Al0.3125Ga0.6875P/Al0.125Ga0.875As0.125P0.875 interface, pseudomorphic on AlP(110); ML-HSE06 + SOC (remark: this method failed a lab check); conduction band discontinuity ΔE_c (positive if higher in the second layer): 0.10 eV
In0.875Al0.125As0.25P0.75/Al0.875Ga0.125As0.9375Sb0.0625 interface, pseudomorphic on InP(001); ML-HSE06 + SOC (remark: this method failed a lab check); conduction band discontinuity ΔE_c (positive if higher in the second layer): 0.34 eV
aluminum phosphide/In0.4375Ga0.5625As interface, pseudomorphic on AlAs0.5625Sb0.4375(001); ML-HSE06 + SOC (remark: this method failed a lab check); conduction band discontinuity ΔE_c (positive if higher in the second layer): -0.19 eV
AlAs0.5P0.5/Al0.3125Ga0.6875As interface, pseudomorphic on AlAs0.1875P0.8125(001); ML-HSE06 + SOC (remark: this method failed a lab check); conduction band discontinuity ΔE_c (positive if higher in the second layer): 0.47 eV
cadmium selenide/Zn0.25Cd0.75Se interface, pseudomorphic on In0.5Ga0.5Sb(001); ML-HSE06 + SOC (remark: this method failed a lab check); conduction band discontinuity ΔE_c (positive if higher in the second layer): 0.09 eV
In0.625Ga0.375As/In0.3125Al0.6875As0.6875P0.3125 on GaAs0.25P0.75(001); ML-HSE06 + SOC (remark: this method failed a lab check); conduction band discontinuity ΔE_c (positive if higher in the second layer): 0.31 eV
In0.8125Al0.1875As/Hg0.0625Mg0.9375S0.8125Te0.1875 interface, pseudomorphic on InP(001); ML-HSE06 + SOC (remark: this method failed a lab check); conduction band discontinuity ΔE_c (positive if higher in the second layer): 0.77 eV
GaAs0.0625Sb0.9375/Al0.625Ga0.375Sb on InAs(001); ML-HSE06 + SOC (remark: this method failed a lab check); conduction band discontinuity ΔE_c (positive if higher in the second layer): 0.49 eV
In0.75Al0.25P/In0.1875Ga0.8125Sb interface, pseudomorphic on AlP(001); ML-HSE06 + SOC (remark: this method failed a lab check); conduction band discontinuity ΔE_c (positive if higher in the second layer): -0.23 eV
cadmium telluride/Zn0.25Cd0.5625Mg0.1875Te interface, pseudomorphic on CdTe(001); ML-HSE06 + SOC (remark: this method failed a lab check); conduction band discontinuity ΔE_c (positive if higher in the second layer): 0.23 eV
indium arsenide/In0.5625Al0.4375As0.5625P0.4375 interface, pseudomorphic on GaSb(001); ML-HSE06 + SOC (remark: this method failed a lab check); conduction band discontinuity ΔE_c (positive if higher in the second layer): 0.73 eV
MgS0.375Se0.625/In0.6875Al0.125Ga0.1875As interface, pseudomorphic on ZnTe(001); ML-HSE06 + SOC (remark: this method failed a lab check); conduction band discontinuity ΔE_c (positive if higher in the second layer): -1.13 eV
InAs0.4375P0.5625/In0.0625Ga0.9375As0.1875Sb0.8125 on In0.625Al0.375As(001); ML-HSE06 + SOC (remark: this method failed a lab check); conduction band discontinuity ΔE_c (positive if higher in the second layer): 0.50 eV
In0.5625Al0.4375P/Al0.25Ga0.75As interface, pseudomorphic on GaAs(001); ML-HSE06 + SOC (remark: this method failed a lab check); conduction band discontinuity ΔE_c (positive if higher in the second layer): -0.01 eV
Al0.3125Ga0.6875As0.9375Sb0.0625/Zn0.3125Cd0.625Mg0.0625S0.6875Se0.3125 interface, pseudomorphic on CdSe0.25Te0.75(110); ML-HSE06 + SOC (remark: this method failed a lab check); conduction band discontinuity ΔE_c (positive if higher in the second layer): 0.14 eV
In0.875Al0.125Sb/In0.25Al0.3125Ga0.4375Sb interface, pseudomorphic on GaSb(001); ML-HSE06 + SOC (remark: this method failed a lab check); conduction band discontinuity ΔE_c (positive if higher in the second layer): 0.25 eV
gallium phosphide/Al0.0625Ga0.9375As interface, pseudomorphic on GaAs(001); ML-HSE06 + SOC (remark: this method failed a lab check); conduction band discontinuity ΔE_c (positive if higher in the second layer): 0.02 eV
In0.375Al0.125Ga0.5P/AlAs0.3125P0.6875 interface, pseudomorphic on GaAs(001); ML-HSE06 + SOC (remark: this method failed a lab check); conduction band discontinuity ΔE_c (positive if higher in the second layer): -0.47 eV
gallium arsenide/Al0.25Ga0.75P interface, pseudomorphic on GaAs(110); ML-HSE06 + SOC (remark: this method failed a lab check); conduction band discontinuity ΔE_c (positive if higher in the second layer): 0.11 eV
In0.0625Ga0.9375N/GaN on GaN(0001); ML-HSE06 + SOC (remark: this method failed a lab check); conduction band discontinuity ΔE_c (positive if higher in the second layer): 0.17 eV
In0.1875Al0.0625Ga0.75As/Si0.25Ge0.75 interface, pseudomorphic on GaAs(001); ML-HSE06 + SOC (remark: this method failed a lab check); conduction band discontinuity ΔE_c (positive if higher in the second layer): 0.12 eV
Al0.5625Ga0.4375As0.9375Sb0.0625/MgS0.125Se0.4375Te0.4375 on InP(001); ML-HSE06 + SOC (remark: this method failed a lab check); conduction band discontinuity ΔE_c (positive if higher in the second layer): 0.33 eV
Ge0.9375Sn0.0625/Si0.4375Ge0.5625 interface, pseudomorphic on Si0.59Ge0.41(001); ML-HSE06 + SOC (remark: this method failed a lab check); conduction band discontinuity ΔE_c (positive if higher in the second layer): -0.12 eV
indium arsenide/In0.75Ga0.25P interface, pseudomorphic on In0.4375Al0.5625P(001); ML-HSE06 + SOC (remark: this method failed a lab check); conduction band discontinuity ΔE_c (positive if higher in the second layer): 0.56 eV
In0.25Ga0.75As/Zn0.375Cd0.3125Mg0.3125Se interface, pseudomorphic on GaAs(001); ML-HSE06 + SOC (remark: this method failed a lab check); conduction band discontinuity ΔE_c (positive if higher in the second layer): 0.18 eV
Si0.96875Ge0.03125/Si0.78125Ge0.21875 interface, pseudomorphic on GaAs(001); ML-HSE06 + SOC (remark: this method failed a lab check); conduction band discontinuity ΔE_c (positive if higher in the second layer): 0.15 eV
In0.5625Ga0.4375P/gallium phosphide interface, pseudomorphic on GaP0.9375Sb0.0625(001); ML-HSE06 + SOC (remark: this method failed a lab check); conduction band discontinuity ΔE_c (positive if higher in the second layer): 0.08 eV
Zn0.5Cd0.5S/In0.3125Ga0.6875As0.4375P0.5625 on GaAs0.9375Sb0.0625(001); ML-HSE06 + SOC (remark: this method failed a lab check); conduction band discontinuity ΔE_c (positive if higher in the second layer): 0.19 eV
aluminum antimonide/In0.0625Al0.5625Ga0.375Sb interface, pseudomorphic on AlSb(110); ML-HSE06 + SOC (remark: this method failed a lab check); conduction band discontinuity ΔE_c (positive if higher in the second layer): -0.10 eV
GaAs0.1875Sb0.8125/Al0.5625Ga0.4375As0.5Sb0.5 interface, pseudomorphic on GaSb(001); ML-HSE06 + SOC (remark: this method failed a lab check); conduction band discontinuity ΔE_c (positive if higher in the second layer): 0.35 eV
GaAs0.625P0.375/Al0.625Ga0.375As interface, pseudomorphic on Ge(110); ML-HSE06 + SOC (remark: this method failed a lab check); conduction band discontinuity ΔE_c (positive if higher in the second layer): 0.16 eV
Zn0.3125Cd0.6875Te/Hg0.125Zn0.125Mg0.75Te interface, pseudomorphic on InSb(110); ML-HSE06 + SOC (remark: this method failed a lab check); conduction band discontinuity ΔE_c (positive if higher in the second layer): 0.44 eV